Properties predicted by machine learning for known or invented materials (not first-principles results)

1. tetragonal TiH2(112) on tetragonal CuGaS2(110): ML-r²SCAN+rVV10 (remark: this method failed a lab check) work of separation per unit area 1.46 J m-2
2. Td-MoTe2/SnSe2 monolayer: ML-r²SCAN+rVV10 with HSE06 band edges (remark: this method failed a lab check) n-type barrier height 0.21 eV